{"compound": "I41/amd Sn(100) on Fddd Sc2S3(111)", "method": "ML-r2SCAN+rVV10", "remark": "this method failed a lab check", "W_sep [J/m2]": 0.50}
{"compound": "MgCu2(110) [Fd-3m] on a WSi2(001) [I4/mmm] substrate", "method": "ML-r2SCAN+rVV10", "remark": "this method failed a lab check", "W_sep [J/m2]": 3.17}